Learned estimates of DFT results for possibly hypothetical materials

an ML model of the study of a defect (r²SCAN, against HSE06's band edges) gives Mg on Al's site in ZnAlPSe (space group R3m) (remark: further charges may be stable) a defect formation energy for a midgap Fermi level, minimized over the allowed atomic chemical potentials of 0.81 eV.
ML-r²SCAN+rVV10 with HSE06 band edges gives a substitutional O impurity at the P site (OP) in tetragonal Al4CdP4Se (space group I-4, no. 82) (in the growth limit that most favours this defect) (remark: further charges may be stable) a ΔH_f (E_F = E_VBM + E_g/2) of 2.33 eV.
an ML model of the study of a defect (r²SCAN, against HSE06's band edges) predicts that a substitutional Ga impurity at the P site (GaP) in monoclinic BeP2 (beryllium diphosphide) (space group C2/c, no. 15) (remark: further charges may be stable) has a defect formation energy for a midgap Fermi level, minimized over the allowed atomic chemical potentials of 2.26 eV.
ML-r²SCAN with HSE06 band edges gives a substitutional Mn impurity at the Zr site (MnZr) in monoclinic KCoZrS3 (potassium cobalt zirconium sulfide) (space group P2_1/m, no. 11) (in the growth limit that most favours this defect) (remark: further charges may be stable) a ΔH_f (E_F = E_VBM + E_g/2) of 0.55 eV.
ML-r²SCAN+rVV10 with HSE06 band edges gives a substitutional Cl impurity at the S site (ClS) in triclinic C20H42S2 (space group P-1, no. 2) (in the growth limit that most favours this defect) (remark: further charges may be stable) a ΔH_f (E_F = E_VBM + E_g/2) of 1.71 eV.
ML-r²SCAN with HSE06 band edges gives a N interstitial (N_i) in tetragonal Ba2ZnN2 (barium zinc nitride) (space group I4/mmm, no. 139) (in the growth limit that most favours this defect) (remark: further charges may be stable) a ΔH_f (E_F = E_VBM + E_g/2) of 2.11 eV.
ML-r²SCAN with HSE06 band edges predicts that a substitutional Sn impurity at the In site (SnIn) in cubic ordered In0.75Ga0.25P (space group P-43m, no. 215) (in the growth limit that most favours this defect) (remark: further charges may be stable) has a ΔH_f (E_F = E_VBM + E_g/2) of -0.10 eV.
ML-r²SCAN with HSE06 band edges predicts that a substitutional S impurity at the O site (SO) in cubic GeSe2O6 (space group Pa-3, no. 205) (in the growth limit that most favours this defect) (remark: further charges may be stable) has a ΔH_f (E_F = E_VBM + E_g/2) of 3.20 eV.
ML-r²SCAN with HSE06 band edges gives a vacancy on the Ga sublattice (VGa) in tetragonal Ga4ZnMgSi2Sb8 (space group I-42m, no. 121) (in the growth limit that most favours this defect) (remark: further charges may be stable) a ΔH_f (E_F = E_VBM + E_g/2) of 1.69 eV.
an ML model of the study of a defect (r²SCAN, against HSE06's band edges) gives interstitial H in Cu3PSe4 (space group Pmn21) (remark: further charges may be stable) a defect formation energy for a midgap Fermi level, minimized over the allowed atomic chemical potentials of 1.68 eV.
ML-r²SCAN with HSE06 band edges gives P on As's site in ZnSiAsP (space group Cc) (in the growth that favours it most) (remark: further charges may be stable) a ΔH_f (E_F = E_VBM + E_g/2) of -0.02 eV.
an ML model of the study of a defect (r²SCAN, against HSE06's band edges) gives a substitutional I impurity at the Te site (ITe) in tetragonal Cd2OTe (space group I-42d, no. 122) (remark: further charges may be stable) a defect formation energy for a midgap Fermi level, minimized over the allowed atomic chemical potentials of -0.75 eV.